Machine-learning estimates, not calculations

ML-predicted r2SCAN+rVV10 predicts that Cu3Au-type HfIr₃ (100) on chalcopyrite-type CuPN₂ (101) (remark: this method failed a lab check: work of separation) has a work of separation of 3.58 J/m².